Approximate values from a learned model for real and hypothetical materials (not first-principles results).

The point defect V_O in Sr₂PdO₄ [Pbam, orthorhombic] was studied in ML-HSE06 (remark: further charges may be stable), where its (+/0) donor level above the valence band equals 0.83 eV.
ZnYSn₄(0001) [P6̄m2, hexagonal] was studied in ML-r²SCAN, where its workfunction equals 4.35 eV.
Within ML-r²SCAN+rVV10, non-crystalline Zn₀.₅₆Mg₀.₂₂Sn₀.₁₆Ga₀.₀₆Ox (remark: a learned potential made the glass) is found to have an elastic modulus of 109 GPa.
Sr₄BiSbO(110) [I4mm, tetragonal] (from the bulk band edges) was studied in ML-HSE06, where its VBM depth below vacuum equals 2.53 eV.
Within ML-r²SCAN+rVV10, non-crystalline silicon aluminum zirconium oxynitride (Si₀.₅₈Al₀.₂₁Zr₀.₂₁O₀.₉₆₇N₀.₆₁₈) (remark: a learned potential made the glass) is found to have a density of 3.45 g/cm³.
C12H12N4 [C2/c] was studied in ML-r²SCAN+rVV10, where its m_e* equals 3.0 m_e.
C₁₂H₈O₄Pb [C2/c, monoclinic] was studied in ML-r²SCAN and r²SCAN+rVV10, where its clamped-ion dielectric permittivity ε(∞) equals 3.42.
CrV2Ir6 [P2/c] was studied in ML-r²SCAN+rVV10 (remark: without LO-TO splitting), where its top zone-centre optical mode equals 279 cm^-1.
a-SiO₂/a-HfO₂ (oxide layer: 50% Dy + 50% Ra, 3.6×10¹⁴ cations/cm²) was studied in ML-r²SCAN (remark: a learned potential made the glass; this method failed a lab check; the HfO2 is largely crystalline), where its shift in threshold voltage equals -0.767 V.
non-crystalline Si₀.₇₂P₀.₂₃Mg₀.₀₅Ox was studied in ML-r²SCAN+rVV10 (remark: a learned potential made the glass), where its density equals 2.31 g/cm³.
non-crystalline Te₀.₄₁Si₀.₃₈Ge₀.₁₄Se₀.₀₇ was studied in ML-r²SCAN with HSE06's shift (remark: a learned potential made the glass; this method failed a lab check), where its estimated E_Tauc equals 0.99 eV.
Within ML-RPBE, Y₃Mg₃PdGa₂(202̄1) [P6̄2m, hexagonal] is found to have a DFT-RPBE OH adsorption energy of -2.20 eV.
Within ML-HSE06 + SOC, Cd0.9375Mg0.0625Se0.5625Te0.4375/Hg0.5Mg0.5Se0.625Te0.375 on CdS0.4375Te0.5625(001) (remark: this method failed a lab check) is found to have a valence-band offset (first layer minus the second layer) of 0.07 eV.
NbRhSi(112) [Pnma, orthorhombic] was studied in ML-r²SCAN, where its workfunction equals 4.58 eV.
Within ML-r²SCAN, SrAu4Zn2Al [R-3m] is found to have an E_form of -0.44 eV/atom.
non-crystalline CH (atomic ratio C:H = 69:31, mass density 2.213 g cm⁻³) was studied in ML-r²SCAN+rVV10 (remark: a learned potential made the glass), where its E_form equals 0.29 eV/atom.